These calculated values have been blurred a little, so none is exact.

Checked the approximate HSE06 E(impurity at interface) − E(impurity in bulk Si) for Br as an interstitial at the interface of Ge on Si(111) (1.95×10¹⁴ per cm²) (remark: another sort of site lies lower) and got -0.48 eV.
Our approximate HSE06 estimate of the pairing energy (energy released on pairing) for neutral pair from neutral constituents for the Ti–C complex (Ti_{Zr}–C_{O}) in monoclinic O2Zr is about 1.21 eV.
For monolayer germanium monosulfide stacked on monolayer hafnium disulfide (remark: this method failed a lab check: barrier for holes), the approximate r2SCAN+rVV10 with HSE06 band edges valence band offset (HfS2 relative to GeS) is about -1.41 eV.
For the energy of segregation to the interface from within In0.5Ga0.5P for N substituting for P at the In0.5Al0.5P/In0.5Ga0.5P(001) heterointerface (0.78×10¹⁴ per cm²), the approximate r2SCAN value is -0.63 eV.
For the pairing energy (energy released on pairing) for Fermi level at the conduction band minimum of the Ta–C complex (Ta_{Hf}–C_{O}) in HfO4Zr (Pc, No. 7, an ordered alloy) (remark: some electrons of C_O–Ta_Hf(-5) may be the host's own; some electrons of Ta_Hf(-4) may be the host's own), approximate HSE06 yields -0.4 eV.
Approximate HSE06 + SOC predicts the segregation energy with respect to a bulk site for a substitutional arsenic impurity at the a-Ti0.50(Si,Ge)0.50-on-Si0.5Ge0.5 contact (sample 11, atomic plane 1, Si site 2, first shell of 2 Ge and 2 Si) to be about -0.81 eV.
The approximate r2SCAN number for the migration energy (Em) for three-dimensional transport of B migration by the interstitial mechanism in Mo (Im-3m, bcc) is 1.07 eV.
The approximate r2SCAN+rVV10 with HSE06 band edges number for the electron injection barrier of P63/mmc Sm(0001) on F-43m ZnTe(110) (remark: this method failed a lab check: a barrier's change between two metals on one substrate; 4f levels left out) is 0.7 eV.
The E(impurity at interface) − E(impurity in bulk Ge) that approximate HSE06 assigns to Se in place of Ge or Si at the interface of Ge on Si(001) (1.69×10¹⁴ per cm²) is -0.09 eV.
What does approximate HSE06 give for the (2−/3−) thermodynamic transition level below the conduction band edge of the H–vacancy complex (H_{i}–Va_{N}) in AlN (remark: at or just beyond a band edge in HSE06)? -0.3 eV.
As for Sb in place of As at the interface of Al0.5Ga0.5As on GaAs(001) (0.78×10¹⁴ per cm²), the energy of segregation to the interface from within GaAs with approximate r2SCAN comes out at about -0.05 eV.
Within the approximate r2SCAN approximation, the E(impurity in Si0.5Ge0.5) − E(impurity in Si) for Pb replacing Ge or Si at the interface between Si0.5Ge0.5 and the Si(110) substrate (1.19×10¹⁴ per cm²) (remark: the alloy is an ordered stand-in) takes the value about 0.04 eV.
